| Formula | Symmetry | Method | Bulk modulus [GPa] |
|---|---|---|---|
| ZnRh2Al | Fm-3m | ML-r2SCAN | 208 |